Properties predicted by machine learning for materials that may not exist

Calculations on non-crystalline Al0.74Hf0.26O1.206N0.283 with ML-r2SCAN+rVV10 (remark: a learned potential made the glass) yield an elastic modulus (E) of 166 GPa.
Calculations on W5Si3 on Si(110) with ML-r2SCAN with HSE06 band edges (remark: this method failed a lab check) yield a Schottky barrier to the conduction band of 0.54 eV.
With ML-r2SCAN+rVV10 with HSE06 band edges, we obtain for a Ni3Se2(10-11)/Rb2Se3(110) Schottky contact (remark: this method failed a lab check) a Schottky barrier to the conduction band of 0.70 eV.
With ML-r2SCAN meta-GGA, we obtain for CsGaP2 (Pmmn, no. 59) (at a temperature of 300 K) a lattice thermal conductivity κ_l in the absence of isotopic disorder of 2.27 W m⁻¹ K⁻¹.
Calculations on Ca3O7Ti2 (Cmc21, no. 36) with ML-r2SCAN meta-GGA yield a high-frequency dielectric constant ε_∞ (r2SCAN) of 4.85.
With ML-r2SCAN meta-GGA, we obtain for BaAl2Si2O8 (C2/c) a hole effective mass of 14.2 m_e.
With ML-r2SCAN+rVV10, we obtain for non-crystalline 75SnO2-20In2O3-5Al2O3 (mol%) (remark: a learned potential made the glass) a formation energy of -1.86 eV/atom.
With ML-r2SCAN+rVV10, we obtain for non-crystalline Sr0.64La0.36O0.964N0.144 (remark: a learned potential made the glass) an elastic modulus (E) of 56 GPa.
With ML-r2SCAN meta-GGA, we obtain for non-crystalline 34.2Al2O3-65.8SnO2 (mol%) (remark: a learned potential made the glass) a static dielectric constant of 12.0.
Calculations on an O_P center in P4Ru (P-1, no. 2) with ML-HSE06 hybrid DFT (remark: further charges may be stable) yield a (+/0) donor level above the valence band of 1.05 eV.
With an ML model of the study of a defect (r2SCAN, against HSE06's band edges), we obtain for a Ge_S center in SSr (Fm-3m, no. 225) (remark: further charges may be stable) a defect formation energy E_f (E_F at midgap, most favorable chemical potentials) of 2.25 eV.
Calculations on an In_Sn center in ordered CdSn0.5Si0.5As2 (I-4, no. 82) (in the growth regime where the defect forms most readily) with ML-r2SCAN+rVV10 with HSE06 band edges (remark: further charges may be stable) yield a formation energy (E_F = E_g/2) of 0.26 eV.